At the ML-r2SCAN with HSE06 band edges level, Li_{Sr} in strontium germanate in No. 148 (remark: further charges may be stable) shows a charge-state transition level (0/−) referenced to the VBM of 1.34 eV.